Neural-network predictions (not calculations)

| formula | space group | method | dielectric loss factor ε″ at 633 nm wavelength |
|---|---|---|---|
| rhombohedral Mn<sub>4</sub>Ti<sub>6</sub>Mg<sub>3</sub>Y<sub>2</sub>N<sub>5</sub> | R3m, no. 160 | ML-DFT-r2SCAN | 16.7 |
| tetragonal RhZn<sub>16</sub>Mg<sub>3</sub>Sr | P4/nmm, no. 129 | ML-DFT-r2SCAN | 24.0 |
| monoclinic ZnCuCa<sub>2</sub> | P2<sub>1</sub>/m, no. 11 | ML-DFT-r2SCAN | 7.9 |
| orthorhombic PdNiLa | Imma, no. 74 | ML-DFT-r2SCAN | 23.7 |